These calculated values have been blurred a little, so none is exact

| formula | symmetry | case | method | remark | result |
|---|---|---|---|---|---|
| cubic Y2O3 | Ia-3 | Ca on Y's site next to F on O's site | approximate HSE06 | a level of Ca_Y–F_O(-1) may be missing | transition level ε(−/2−) measured from the VBM 5.45 eV |
| hexagonal boron nitride | - | Sn$_\text{i}$ migration, q=+2 | approximate r²SCAN | - | (0 0 1) in-plane migration barrier 0.51 eV |
| monoclinic zirconium dioxide | P2$_1$/c, monoclinic | Zr-site Nb adjacent to an O vacancy defect | approximate HSE06 | - | transition level ε(−/2−) measured from the VBM 5.27 eV |
| monoclinic HfO2 | P21/c | Ta on Hf's site next to interstitial N | approximate HSE06 | Ta_Hf–N_i can rearrange into a lower defect | transition level ε(3−/4−) measured from the VBM 5.62 eV |
| rhombohedral LAO | - | aluminum–oxygen divacancy | approximate HSE06 | the host may rearrange around v_Al–v_O(+3); the host may rearrange around v_Al–v_O(+2) | transition level ε(3+/2+) measured from the VBM 0.45 eV |
| BeO | P63mc | In migration by the vacancy mechanism, wurtzite, on Be's site, paired with a vacancy of Be, charge -1 | approximate r²SCAN | - | (0 0 1) in-plane migration barrier 2.51 eV |
| 4H-silicon carbide | - | C-site F adjacent to a Si vacancy defect | approximate HSE06 | - | transition level ε(−/2−) measured from the VBM 3.06 eV |
| 2H-WS2 | P63/mmc | Ta on W's site next to a vacancy of S | approximate HSE06 | - | binding energy of the complex for E$_F$ = E$_v$ + E$_g$/2 (energy cost of separating the pair) 0.24 eV |
| zircon-type hafnium orthosilicate | - | Si on the Hf site adjacent to Hf-site Y | approximate HSE06 | - | transition level ε(0/−) measured from the VBM 0.45 eV |
| rock salt magnesia | - | N$_\text{i}$ migration, q=+1, unpaired electrons: 2 | approximate HSE06 | - | energy barrier for three-dimensional migration 2.51 eV |
| w-aluminum nitride | - | Al-site Mn | approximate HSE06 | - | transition level ε(0/−) measured down from the CBM 3.48 eV |
| cubic C (carbon) | Fd$\bar{3}$m, cubic | substitutional Sn dopant adjacent to a substitutional Sn dopant | approximate HSE06 | Sn_C–Sn_C(-2) may not be converged | binding energy of the complex for Sn$_\text{C}^{0}$ + Sn$_\text{C}^{0}$ + 2 e⁻ -> (Sn$_\text{C}$-Sn$_\text{C}$)$^{2-}$ (energy cost of separating the pair) -2.8 eV |
| cuprite copper(I) oxide | - | Cu-site Mg adjacent to O-site N | approximate HSE06 | Mg_Cu–N_O(+1) has rearranged away from the named sites | binding energy of the complex for Mg$_\text{Cu}^{+}$ + N$_\text{O}^{0}$ -> (Mg$_\text{Cu}$-N$_\text{O}$)$^{+}$ (energy cost of separating the pair) 0.37 eV |
| HfZrO4 | Pc | Ag migration by the interstitial mechanism, ordered ferroelectric, charge +1 | approximate r²SCAN | - | migration barrier along [1 0 0] 1.55 eV |
| alpha-aluminum oxide | - | Al-site Zn | approximate HSE06 | - | transition level ε(+/0) measured from the VBM 0.4 eV |
| α-quartz silicon dioxide | P3$_2$21, trigonal | Si-site As adjacent to O-site C | approximate HSE06 | As_Si–C_O can rearrange into a lower defect; the host may rearrange around As_Si–C_O(+2) | binding energy of the complex for As$_\text{Si}^{+}$ + C$_\text{O}^{+}$ -> (As$_\text{Si}$-C$_\text{O}$)$^{2+}$ (energy cost of separating the pair) 0.95 eV |
| wurtzite gallium(III) nitride | P6$_3$mc, hexagonal | Ga-site Mn adjacent to Ga-site Sc | approximate HSE06 | - | binding energy of the complex for Mn$_\text{Ga}^{2+}$ + Sc$_\text{Ga}^{0}$ -> (Mn$_\text{Ga}$-Sc$_\text{Ga}$)$^{2+}$ (energy cost of separating the pair) 0.09 eV |
| monoclinic InGaZnO$_4$ (IGZO) | P2/m, monoclinic | In-site Hf adjacent to In-site Hf, chemically ordered alloy | approximate HSE06 | - | binding energy of the complex for n-type limit, E$_F$ = E$_c$ (energy cost of separating the pair) 0.26 eV |
| zinc blende ZnTe | - | tellurium divacancy | approximate HSE06 | v_Te–v_Te can rearrange into a lower defect; v_Te can rearrange into a lower defect | binding energy of the complex for Vac$_\text{Te}^{0}$ + Vac$_\text{Te}^{0}$ -> (Vac$_\text{Te}$-Vac$_\text{Te}$)$^{0}$ (energy cost of separating the pair) 0.65 eV |
| fluorite calcium fluoride | - | Ca-site La adjacent to the F self-interstitial | approximate HSE06 | - | binding energy of the complex for neutral defects (energy cost of separating the pair) 7.65 eV |
| β-gallium(III) oxide | C2/m, monoclinic | O-site Cl adjacent to O-site F | approximate HSE06 | - | binding energy of the complex for Fermi level at the host's own trapped hole's level (energy cost of separating the pair) -0.13 eV |
| bixbyite indium(III) oxide | Ia$\bar{3}$, cubic | O-site C adjacent to In-site Si | approximate HSE06 | C_O–Si_In(+3) has rearranged away from the named sites | binding energy of the complex for neutral defects (energy cost of separating the pair) 1.51 eV |
| 2H-molybdenum disulphide | - | S-site Cl adjacent to Mo-site Re | approximate HSE06 | - | transition level ε(+/0) measured from the VBM 0.1 eV |
| LiTaO3 | R3c | Ge migration by the interstitial mechanism, rhombohedral, charge +4 | approximate r²SCAN | - | energy barrier for three-dimensional migration 3.05 eV |
| A-type lanthana | - | La-site Hf adjacent to La-site Hf | approximate HSE06 | - | binding energy of the complex for Hf$_\text{La}^{-}$ + Hf$_\text{La}^{-}$ -> (Hf$_\text{La}$-Hf$_\text{La}$)$^{2-}$ (energy cost of separating the pair) 0.75 eV |
| zinc blende gallium(III) arsenide | F$\bar{4}$3m, cubic | Ga on the As site adjacent to Ga-site In | approximate HSE06 | - | transition level ε(−/2−) measured from the VBM 0.64 eV |
| diamond cubic silicon | Fd$\bar{3}$m, cubic | substitutional C dopant adjacent to interstitial Cl | approximate HSE06 | the host may rearrange around C_Si–Cl_i(0) | binding energy of the complex for C$_\text{Si}^{0}$ + Cl$_\text{i}^{0}$ -> (C$_\text{Si}$-Cl$_\text{i}$)$^{0}$ (energy cost of separating the pair) 1.27 eV |
| wurtzite zinc(II) oxide | - | diffusion of Zn-site In via Zn vacancies, q=-1 | approximate HSE06 | - | (0 0 1) in-plane migration barrier 0.91 eV |
| garnet Y$_3$Al$_5$O$_{12}$ | - | C$_\text{i}$ migration, q=+4 | approximate HSE06 | - | energy barrier for three-dimensional migration 1.86 eV |
| zircon (ZrSiO$_4$) | - | O-site N adjacent to Zr-site Y | approximate HSE06 | N_O–Y_Zr(+4) may not be converged; the host may rearrange around N_O–Y_Zr(+4); N_O(+5) can rearrange into a lower defect; N_O(+5) may not be converged; the host may rearrange around N_O(+5) | binding energy of the complex for N$_\text{O}^{5+}$ + Y$_\text{Zr}^{-}$ -> (N$_\text{O}$-Y$_\text{Zr}$)$^{4+}$ (energy cost of separating the pair) 2.09 eV |
| 2H-WSe2 | P63/mmc | Ti on W's site | approximate HSE06 | - | transition level ε(−/2−) measured from the VBM 0.3 eV |
| anatase titania | - | O vacancy defect adjacent to interstitial H | approximate HSE06 | the atom fills the vacancy | binding energy of the complex for Vac$_\text{O}^{2+}$ + H$_\text{i}^{+}$ + 2 e⁻ -> (Vac$_\text{O}$-H$_\text{i}$)$^{+}$ (energy cost of separating the pair) 0.83 eV |